Machine-learning estimates, not calculations

surrogate hybrid DFT (HSE06) predicts that a substitutional nitrogen impurity at the oxygen site neighboring a substitutional yttrium impurity at the gallium site in monoclinic Ga2O3 has a binding energy (positive if they attract) (Fermi level at the conduction band's bottom) of -0.36 eV.

estimated hybrid DFT (HSE06) gives a substitutional silver impurity at the zinc site neighboring a substitutional phosphorus impurity at the oxygen site in ZnO a binding energy (positive if they attract) (Ag_Zn(+1) + P_O(+1) → Ag_Zn–P_O(+2)) of 2.24 eV.

ML-predicted hybrid DFT (HSE06) gives a substitutional phosphorus impurity at the oxygen site neighboring a substitutional silicon impurity at the zirconium site in monoclinic ZrO2 [P21/c] a binding energy (positive if they attract) (between neutral defects) of 1.66 eV.

surrogate hybrid DFT (HSE06) gives a substitutional beryllium impurity at the indium site neighboring a lithium interstitial defect in bixbyite In2O3 a binding energy (positive if they attract) (Be_In(-1) + Li_i(+1) → Be_In–Li_i(0)) of 0.98 eV.

ML-estimated hybrid DFT (HSE06) predicts that a substitutional selenium impurity at the oxygen site neighboring a lithium interstitial defect in HfO2 [Pca21] has a binding energy (positive if they attract) (Fermi level at mid-gap) of 0.19 eV.

ML-hybrid DFT (HSE06) gives a substitutional strontium impurity at the gallium site neighboring a substitutional zirconium impurity at the gallium site in GaN a binding energy (positive if they attract) (Sr_Ga(-1) + Zr_Ga(+1) → Sr_Ga–Zr_Ga(0)) of 0.54 eV.

ML-hybrid DFT (HSE06) predicts that a carbon interstitial defect neighboring a potassium interstitial defect in AlN has a binding energy (positive if they attract) (Fermi level at the valence band's top) of -1.54 eV.

ML-hybrid DFT (HSE06) predicts that P on Si's site next to interstitial Cr in diamond cubic Si [Fd-3m] has a binding energy (positive if they attract) (between neutral defects) of 0.16 eV.

ML-estimated hybrid DFT (HSE06) predicts that a substitutional silver impurity at the silicon site neighboring a substitutional gallium impurity at the silicon site in 4H-SiC has a binding energy (positive if they attract) (Ag_Si(-2) + Ga_Si(-1) → Ag_Si–Ga_Si(-3)) of -0.72 eV.

ML-predicted hybrid DFT (HSE06) predicts that a native nitrogen interstitial neighboring a nickel interstitial defect in h-BN [P63/mmc] has a binding energy (positive if they attract) (between neutral defects) of 3.41 eV.

ML-predicted hybrid DFT (HSE06) gives a zinc substitutional neighboring a zinc substitutional in Ge a binding energy (positive if they attract) (Fermi level at the valence band's top) of -0.11 eV.

ML-predicted hybrid DFT (HSE06) gives an oxygen substitutional neighboring a scandium substitutional in cubic diamond (C) a binding energy (positive if they attract) (Fermi level at the valence band's top) of 3.96 eV.

estimated hybrid DFT (HSE06) predicts that a vacant gallium site neighboring a fluorine interstitial defect in GaAs has a binding energy (positive if they attract) (v_Ga(-2) + F_i(-1) → v_Ga–F_i(-3)) of 0.14 eV.

surrogate hybrid DFT (HSE06) predicts that a substitutional beryllium impurity at the silicon site neighboring a substitutional zirconium impurity at the hafnium site in hafnon (HfSiO4) has a binding energy (positive if they attract) (between neutral defects) of 0.23 eV.

surrogate hybrid DFT (HSE06) gives a substitutional indium impurity at the tin site neighboring a substitutional molybdenum impurity at the tin site in rutile SnO2 a binding energy (positive if they attract) (In_Sn(-1) + Mo_Sn(+1) → In_Sn–Mo_Sn(0)) of 0.63 eV.

surrogate hybrid DFT (HSE06) gives a substitutional boron impurity at the silicon site neighboring a substitutional rhenium impurity at the silicon site in α-quartz SiO2 a binding energy (positive if they attract) (Fermi level at mid-gap) of 1.44 eV.

estimated hybrid DFT (HSE06) predicts that a substitutional bromine impurity at the oxygen site neighboring a substitutional rhenium impurity at the titanium site in antiferrodistortive TiSrO3 has a binding energy (positive if they attract) (Br_O(+1) + Re_Ti(+1) → Br_O–Re_Ti(+2)) of -0.04 eV.

surrogate hybrid DFT (HSE06) gives a substitutional lithium impurity at the aluminum site neighboring an iron interstitial defect in α-Al2O3 [R-3c] a binding energy (positive if they attract) (Li_Al(-2) + Fe_i(+3) → Li_Al–Fe_i(+1)) of 3.5 eV.